# Estimates from a network trained on simulations for real and hypothetical materials (not calculations)

Formula; Method; Remark; Result
In0.0625Al0.25Ga0.6875N/In0.0625Al0.9375N heterojunction, strained to Al0.0625Ga0.9375N (0001); ML-HSE06 with spin–orbit coupling; this method failed a lab check; hole barrier from In0.0625Al0.25Ga0.6875N into In0.0625Al0.9375N 0.44 eV
Hg0.3125Zn0.6875S/Si heterojunction, strained to Si0.75Ge0.25 (001); ML-HSE06 with spin–orbit coupling; this method failed a lab check; hole barrier from Hg0.3125Zn0.6875S into Si -0.82 eV
In0.4375Al0.5625As/ZnSe heterojunction, strained to ZnSe (001); ML-HSE06 with spin–orbit coupling; this method failed a lab check; hole barrier from In0.4375Al0.5625As into ZnSe 0.81 eV
GaAs0.3125Sb0.6875/Al0.875Ga0.125As0.4375Sb0.5625 on InAs(001); ML-HSE06 with spin–orbit coupling; this method failed a lab check; hole barrier from GaAs0.3125Sb0.6875 into Al0.875Ga0.125As0.4375Sb0.5625 0.48 eV
CdS0.1875Se0.8125/InAs heterojunction, strained to InAs (001); ML-HSE06 with spin–orbit coupling; this method failed a lab check; hole barrier from CdS0.1875Se0.8125 into InAs -0.83 eV
In0.4375Ga0.5625As0.5625P0.4375/In0.0625Ga0.9375As heterojunction, strained to GaAs (001); ML-HSE06 with spin–orbit coupling; this method failed a lab check; hole barrier from In0.4375Ga0.5625As0.5625P0.4375 into In0.0625Ga0.9375As -0.12 eV
AlAs0.6875Sb0.3125/GaP0.5Sb0.5 heterojunction, strained to Ge (110); ML-HSE06 with spin–orbit coupling; this method failed a lab check; hole barrier from AlAs0.6875Sb0.3125 into GaP0.5Sb0.5 -0.36 eV
AlAs0.5625Sb0.4375/GaAs0.4375Sb0.5625 heterojunction, strained to InAs0.25P0.75 (001); ML-HSE06 with spin–orbit coupling; this method failed a lab check; hole barrier from AlAs0.5625Sb0.4375 into GaAs0.4375Sb0.5625 -0.54 eV
AlAs0.625Sb0.375/In0.5Al0.5As0.3125P0.6875 on Ge(110); ML-HSE06 with spin–orbit coupling; this method failed a lab check; hole barrier from AlAs0.625Sb0.375 into In0.5Al0.5As0.3125P0.6875 0.66 eV
Zn0.75Mg0.25Se/In0.3125Al0.6875P on GaAs(001); ML-HSE06 with spin–orbit coupling; this method failed a lab check; hole barrier from Zn0.75Mg0.25Se into In0.3125Al0.6875P -0.35 eV
Zn0.0625Cd0.9375Se/ZnSe on AlAs0.25Sb0.75(001); ML-HSE06 with spin–orbit coupling; this method failed a lab check; hole barrier from Zn0.0625Cd0.9375Se into ZnSe -0.25 eV
Al0.1875Ga0.8125As0.375P0.625/Hg0.25Zn0.75S0.625Se0.375 on Si0.5625Ge0.4375(001); ML-HSE06 with spin–orbit coupling; this method failed a lab check; hole barrier from Al0.1875Ga0.8125As0.375P0.625 into Hg0.25Zn0.75S0.625Se0.375 0.59 eV
AlSb/In0.25Ga0.75P heterojunction, strained to Ge (110); ML-HSE06 with spin–orbit coupling; this method failed a lab check; hole barrier from AlSb into In0.25Ga0.75P 1.15 eV
InP/In0.9375Ga0.0625As0.1875P0.8125 heterojunction, strained to InP (001); ML-HSE06 with spin–orbit coupling; this method failed a lab check; hole barrier from InP into In0.9375Ga0.0625As0.1875P0.8125 -0.12 eV
InAs0.125P0.875/ZnS0.625Se0.25Te0.125 heterojunction, strained to GaAs (001); ML-HSE06 with spin–orbit coupling; this method failed a lab check; hole barrier from InAs0.125P0.875 into ZnS0.625Se0.25Te0.125 0.61 eV
Al0.5Ga0.5Sb/In0.4375Al0.5625As heterojunction, strained to GaSb (001); ML-HSE06 with spin–orbit coupling; this method failed a lab check; hole barrier from Al0.5Ga0.5Sb into In0.4375Al0.5625As 0.50 eV
In0.5Al0.0625Ga0.4375As/Hg0.375Mg0.625Se heterojunction, strained to GaSb (001); ML-HSE06 with spin–orbit coupling; this method failed a lab check; hole barrier from In0.5Al0.0625Ga0.4375As into Hg0.375Mg0.625Se 0.99 eV
GaAs0.8125P0.1875/AlAs0.625Sb0.375 heterojunction, strained to In0.25Ga0.75As (001); ML-HSE06 with spin–orbit coupling; this method failed a lab check; hole barrier from GaAs0.8125P0.1875 into AlAs0.625Sb0.375 0.03 eV
In0.875Ga0.125As/Hg0.1875Zn0.0625Cd0.3125Mg0.4375S0.75Se0.25 heterojunction, strained to GaSb (001); ML-HSE06 with spin–orbit coupling; this method failed a lab check; hole barrier from In0.875Ga0.125As into Hg0.1875Zn0.0625Cd0.3125Mg0.4375S0.75Se0.25 1.13 eV
In0.9375Ga0.0625As/In0.875Al0.125As0.8125Sb0.1875 heterojunction, strained to In0.9375Al0.0625As (001); ML-HSE06 with spin–orbit coupling; this method failed a lab check; hole barrier from In0.9375Ga0.0625As into In0.875Al0.125As0.8125Sb0.1875 -0.15 eV
Hg0.0625Zn0.9375Te/GaSb on InP(001); ML-HSE06 with spin–orbit coupling; this method failed a lab check; hole barrier from Hg0.0625Zn0.9375Te into GaSb -0.72 eV
Zn0.625Cd0.375Se/ZnS0.0625Se0.9375 heterojunction, strained to InP (001); ML-HSE06 with spin–orbit coupling; this method failed a lab check; hole barrier from Zn0.625Cd0.375Se into ZnS0.0625Se0.9375 -0.12 eV
GaSb/In0.3125Al0.6875As0.75P0.25 heterojunction, strained to GaAs (110); ML-HSE06 with spin–orbit coupling; this method failed a lab check; hole barrier from GaSb into In0.3125Al0.6875As0.75P0.25 1.52 eV
Zn0.3125Cd0.6875Se/InP heterojunction, strained to InAs (001); ML-HSE06 with spin–orbit coupling; this method failed a lab check; hole barrier from Zn0.3125Cd0.6875Se into InP -0.42 eV